Machine-learning estimates, not calculations

La(100) [Fm-3m]/ThRh3(110) [Pm-3m] stack by estimated r2SCAN+rVV10 → work of separation (WoS) 4.34 J m⁻²
Pm-3m HoRh(110) on Im-3m Mo(100) by estimated r2SCAN+rVV10 → work of separation (WoS) 3.63 J m⁻²